Machine-learning estimates, not calculations

ML-estimated r2SCAN+rVV10 predicts that Sb (0001)/Ru-terminated RuSi (111) (remark: this method has passed no lab check, and failed one on pairs that react) has an ideal work of separation (W_sep) of 1.92 J/m².
ML-estimated r2SCAN+rVV10 predicts that cubic Laves phase PrPt₂ (110) on top of FeB-type ZrGe (110) has a separation work of 3.27 J/m².
ML-estimated r2SCAN+rVV10 gives Ir(001) on YAlO3(100) (orthorhombic perovskite structure) (remark: this method failed a lab check: a work of adhesion's change between two substrates) an ideal work of separation (W_sep) of 1.57 J/m².
ML-estimated r2SCAN+rVV10 predicts that F-43m ZnSe(100) on Fm-3m NaBr(100) has a separation work of 0.43 J/m².
ML-estimated r2SCAN+rVV10 predicts that tetragonal Ti₅Se₄ (110) on top of hexagonal HfB₂ (101̄1) has a separation work of 1.55 J/m².
ML-estimated r2SCAN+rVV10 gives Cmcm TaB(010) on Pnma SrSnO3(001) (remark: this method failed a lab check: work of separation) a separation work of 3.72 J/m².
ML-estimated r2SCAN+rVV10 predicts that hexagonal ZrNi₃ (101̄0) on top of bcc W (111) has a separation work of 4.47 J/m².
ML-estimated r2SCAN+rVV10 predicts that fcc Ag (100) on top of rhombohedral CuRhO₂ (101̄4) (remark: this method failed a lab check: work of separation) has a separation work of 1.7 J/m².
ML-estimated r2SCAN+rVV10 gives Os (0001)/V-terminated V₃Si (001) (remark: this method has passed no lab check, and failed one on pairs that react) an ideal work of separation (W_sep) of 5.12 J/m².
ML-estimated r2SCAN+rVV10 gives La (111)/NiGe (011) (remark: this method has passed no lab check, and failed one on pairs that react) an ideal work of separation (W_sep) of 3.05 J/m².
ML-estimated r2SCAN+rVV10 gives tetragonal YSi₂ (001) on top of tetragonal CuInSe₂ (110) (remark: this method failed a lab check: work of separation) a separation work of 0.85 J/m².
ML-estimated r2SCAN+rVV10 gives Fm-3m Au(111) on Pm-3m YbHg(110) a separation work of 2.57 J/m².
ML-estimated r2SCAN+rVV10 gives cubic YPd₃ (111) on top of rock-salt ThSe (100) a separation work of 2.07 J/m².
ML-estimated r2SCAN+rVV10 gives Pbcn CaNb2O6(010) on Cmcm Gd3NbO7(100) a separation work of 1.85 J/m².
ML-estimated r2SCAN+rVV10 gives Pm-3m NiAl(110) on Cmcm CaPtO3(010) (remark: this method failed a lab check: work of separation) a separation work of 2.86 J/m².
ML-estimated r2SCAN+rVV10 predicts that delafossite PtCoO₂ (0001) on top of orthorhombic MgTi₂O₅ (001) (remark: this method failed a lab check: work of separation) has a separation work of 2.69 J/m².